Properties predicted by machine learning for known or invented materials

## In2AlAs3 (I-4m2)
ML-r2SCAN+rVV10 results
effective mass (holes): 0.43 m0